Per our discussion, BaBiClPbS3 has an ML-estimated thermal conductivity of 1.10 W m⁻¹ K⁻¹.
For the model, SrGa2GeS6 gets an ML-estimated total thermal conductivity of 1.26 W/m·K.